Machine-learning estimates.

formula; space group; system; method; E_f [eV]
Mo3Fe2ZnN; Fd-3m, No. 227; neutral N vacancy, N-rich; ML-DFT (r2SCAN); 2.3
ZrSc4Cd2Se10; Imma, No. 74; neutral Se vacancy, Se-rich; ML-r2SCAN+rVV10; 3.0
PbTeS3; P21/c, No. 14; neutral S vacancy, S-rich; ML-r2SCAN+rVV10; 0.6
Y5Ge2Sb; I4/mcm, No. 140; neutral Ge vacancy, Ge-rich; ML-DFT (r2SCAN); 3.2
Hf6Ge5; Ibam, No. 72; neutral Hf vacancy, Hf-rich; ML-DFT (r2SCAN); 1.7
Ta2Ti2CrRh2; Pm-3m, No. 221; neutral Rh vacancy, Rh-rich; ML-DFT (r2SCAN); 3.2
Ca2TiSe4; C2/m, No. 12; neutral Se vacancy, Se-rich; ML-r2SCAN+rVV10; 2.6
Ge5OSe4; C2, No. 5; neutral O vacancy, O-rich; ML-DFT (r2SCAN); 3.0
V7CrC8; Fm-3m; neutral C vacancy, C-rich; ML-DFT (r2SCAN); -0.3
GaN; F-43m, No. 216; neutral Ga vacancy, Ga-rich; ML-r2SCAN+rVV10; 7.6
C14H12YI5O8; Aea2, No. 41; neutral H vacancy, H-rich; ML-r2SCAN+rVV10; 1.8
La2GeS; R-3m; neutral S vacancy, S-rich; ML-r2SCAN+rVV10; 5.3
KPrInSbO6; I41md, No. 109; neutral O vacancy, O-rich; ML-DFT (r2SCAN); 3.7
Ra3Ge4P6; Pnn2, No. 34; neutral Ra vacancy, Ra-rich; ML-DFT (r2SCAN); 4.3
Pd8InSe2; Cm; neutral In vacancy, In-rich; ML-r2SCAN+rVV10; 2.9
BaMg3In3; Pmmn; neutral Mg vacancy, Mg-rich; ML-DFT (r2SCAN); 0.9